# Output of a DFT surrogate for materials that may not exist (not calculations)

Calculations on the amorphous ZrO2/BaTa interface with ML-r2SCAN (remark: a learned potential made the glass; this method failed a lab check) yield an effective work function of 3.53 eV.
Calculations on the amorphous HfO2/largely disordered MgSr interface, with 4.5 O/nm² at the interface with ML-r2SCAN (remark: a learned potential made the glass; this method failed a lab check) yield an effective work function of 3.29 eV.
With ML-r2SCAN, we obtain for Pb3Pt on amorphous Al2O3 (remark: a learned potential made the glass; this method failed a lab check) an effective work function of 4.06 eV.
With ML-r2SCAN, we obtain for the amorphous Al2O3/largely disordered TiZn interface, with 7 O/nm² at the interface (remark: a learned potential made the glass; this method failed a lab check) an effective work function of 4.08 eV.
Calculations on the amorphous SiO2/CrMg interface with ML-r2SCAN (remark: a learned potential made the glass; this method failed a lab check) yield an effective work function of 3.36 eV.
Calculations on the amorphous HfO2/Os3Mo interface with ML-r2SCAN (remark: a learned potential made the glass; this method failed a lab check) yield an effective work function of 4.25 eV.
Calculations on the amorphous ZrO2/crystalline Mg3Ta interface with ML-r2SCAN (remark: a learned potential made the glass; this method failed a lab check) yield an effective work function of 3.51 eV.
Calculations on crystalline Ti3VN4 on amorphous ZrO2 with ML-r2SCAN (remark: a learned potential made the glass; this method failed a lab check) yield an effective work function of 3.71 eV.
Calculations on crystalline Pb3Al on amorphous HfO2 with 4.5 O/nm² between them with ML-r2SCAN (remark: a learned potential made the glass; this method failed a lab check) yield an effective work function of 4.39 eV.
With ML-r2SCAN, we obtain for the amorphous HfSiO4/Be3Mn interface (remark: a learned potential made the glass; this method failed a lab check) an effective work function of 3.97 eV.
With ML-r2SCAN, we obtain for the amorphous HfSiO4/AgPt interface (remark: a learned potential made the glass; this method failed a lab check) an effective work function of 4.49 eV.
With ML-r2SCAN, we obtain for the amorphous ZrO2/crystalline Mo3Sc interface (remark: a learned potential made the glass; this method failed a lab check) an effective work function of 3.66 eV.